At the ML-r²SCAN+rVV10 level, Tl2ScSbTe4 (space group R-3m, rhombohedral) shows an E_form of -0.65 eV per atom.
At the ML-HSE06 level, AgZnSiS3 (space group I-42d, tetragonal) shows an E_form of -0.60 eV per atom.
At the ML-r2SCAN level, Nb3Mo2Cu (space group P-3m1, trigonal) shows an E_form of -0.02 eV per atom.
According to ML-r2SCAN, Al11Fe9CoSnRu8 (space group I4mm, tetragonal) has an E_form of -0.39 eV per atom.
At the ML-r2SCAN level, Ca2Cd9Ag3Sn24 (space group P2/m) shows an E_form of 0.00 eV per atom.
According to ML-r2SCAN, Ba3GaGe3 (space group I4mm, tetragonal) has an E_form of -0.65 eV per atom.
According to ML-r2SCAN, Sc4Ta3Cr4Cu (space group P3m1, trigonal) has an E_form of 0.09 eV per atom.
At the ML-HSE06 level, ordered ZnTe0.25Se0.5S0.25 (space group R3m, rhombohedral) shows an E_form of -0.79 eV per atom.